Surrogate-model predictions for possibly hypothetical materials (not first-principles results):

When rhombohedral Ba4Ga3Ag9Ir4 (11-23) in R-3, #148 is calculated with ML-r2SCAN meta-GGA, the WF is 3.29 eV.
When the (021) surface of LiTi4Te5 in C2/m is calculated with ML-r2SCAN meta-GGA, the WF is 4.09 eV.
When the (100) surface of NiAuSb2 in P4/nmm is calculated with ML-r²SCAN+rVV10, the WF is 4.64 eV.
We ran ML-r2SCAN meta-GGA on tetragonal BaPt2In2 (1 1 2) in I4/mmm, #139 and found that its WF is 3.54 eV.
When hexagonal CoAl2 (11-20) in P-62m, #189 is calculated with ML-r²SCAN+rVV10, the WF is 4.40 eV.
When tetragonal ZrTaCN (1 1 0) in P4/mmm, #123 is calculated with ML-r2SCAN meta-GGA, the WF is 2.82 eV.
We ran ML-GGA-PBEsol on orthorhombic HoMoC2 (1 0 1) in Pnma, #62 and found that its WF is 2.70 eV.
When trigonal Ir6ZnAl5 (0001) in P-3m1, #164 is calculated with ML-r2SCAN meta-GGA, the WF is 4.80 eV.